# Approximate values from a learned model for materials that may not exist

Crystal  Space group  Theory  Estimated Eg [eV]
CaMg2WO6  R3  ML-r2SCAN+rVV10  3.84
Mn(H2PO2)2  R-3  ML-r2SCAN  3.68